Estimated by a model fitted to DFT

- diamond cubic Si (Fd-3m), Sc on Si's site next to a vacancy of Si: ML-HSE06 binding energy for Sc_Si(0) + v_Si(0) → Sc_Si–v_Si(0) 2.59 eV
- monoclinic ZrO2, O_i interstitial beside substitutional Ga on the Zr sublattice: estimated HSE06 (remark: shallow levels aren't counted) ε(+2/+1) − E_V 0.54 eV
- β-Si3N4, nearest-neighbor pair of Sr replacing a Si atom and a Ga_N substitution: ML-predicted HSE06 (remark: shallow levels aren't counted) thermodynamic charge transition level (+4/+3) from the valence band 0.36 eV
- monoclinic HfO2 (P21/c), Se_O-N_i complex: ML-predicted HSE06 (remark: shallow levels aren't counted) ε(-1/-3) referenced to the valence band edge 3.71 eV
- zinc-blende GaAs (F-43m), Hf on the Ga sublattice directly beside one Cl atom in place of a host As atom: ML-HSE06 reaction energy gain for Cl_As(0) + Hf_Ga(+1) → Cl_As–Hf_Ga(+1) 0.52 eV
- rhombohedral LaAlO3, W substituting for La immediately neighbouring Ni at an interstitial site: estimated HSE06 binding energy of the complex formed via W_La(+3) + Ni_i(+2) → W_La–Ni_i(+5) -0.25 eV
- diamond, As_C-Cu_i complex: ML-predicted HSE06 (remark: shallow levels aren't counted) depth of the +2/+1 level below the CBM 3.34 eV
- alpha-Al2O3 (R-3c), Nb on Al's site next to interstitial Cu: ML-predicted HSE06 binding energy of the pair in charge state -1 1.96 eV
- 3C-SiC, F on C's site next to interstitial N: ML-HSE06 energy lowering upon pairing, F_C(+1) + N_i(0) → F_C–N_i(+1) 3.29 eV
- alpha-quartz SiO2, rhenium at a silicon site paired with a Na_i interstitial: ML-HSE06 binding energy with the Fermi level at the conduction band's bottom 0.81 eV
- bulk 2H-MoS2, first-neighbour pair formed by the P-on-S substitution and a single Zn atom replacing Mo: ML-predicted HSE06 neutral-state association energy 1.12 eV
- rutile GeO2, vacancy of O next to interstitial Cr: ML-estimated HSE06 (remark: shallow levels aren't counted) position of the +4/+3 level above the VBM 1.37 eV
- HfSiO4 (I41/amd), Te on interstitial sites in charge state 0, zircon-type: ML-predicted r2SCAN diffusion barrier 0.3 eV
- wurtzite GaN, vacancy on the nitrogen site beside molybdenum at a gallium site: ML-estimated HSE06 (remark: shallow levels aren't counted) (+1/0) level measured from the valence band maximum 2.21 eV
- GaSb (F-43m), migration of interstitial phosphorus, zinc-blende, charge -1: ML-predicted HSE06 migration barrier 0.82 eV
- wurtzite AlN, 1NN complex of an interstitial N atom with one H atom in an interstitial position: surrogate HSE06 binding energy (positive if they attract) (H_i(-1) + N_i(-3) → H_i–N_i(-4)) -0.71 eV